Estimates, from a fitted model

Columns: ML-estimated band gap [electronvolts]; ML-estimated bulk modulus B [gigapascals]
AgInO0.1Se1.9: 1.28, 46
K0.06Rb1.94ReCl6: 2.16, 16
ZnYb2Se4: 1.82, 59
Sr2MnSi2S6O: 3.62, 51
CdBr: 2.69, 21
Ba3Cd3Ce4Ge3Te18: 1.06, 31
K4CrAg3P2S10: 1.73, 28
CdSnSe2: 0.89, 42